## cobalt aluminide in Cmcm, no. 63, pair of Al_Co and Co_Al antisite defects, charge: 0
ML-DFT-r2SCAN results
formation energy of a pair of neighbouring anti-site defects: 1.88 eV

## Ta-W compound TaW$_7$ in Im$\bar{3}$m, no. 229, pair of Ta_W and W_Ta antisite defects, charge: 0
ML-DFT-r2SCAN results
formation energy of a pair of neighbouring anti-site defects: -0.01 eV

## SmZnInP$_2$S$_5$ in P1, no. 1, pair of In_Zn and Zn_In antisite defects, charge: 0
ML-DFT-r2SCAN results
formation energy of a pair of neighbouring anti-site defects: 1.01 eV

## Ag$_3$PSe$_4$ in Pmn2$_1$, no. 31, pair of P_Se and Se_P antisite defects, charge: 0
ML-DFT-r2SCAN results
formation energy of a pair of neighbouring anti-site defects: 2.81 eV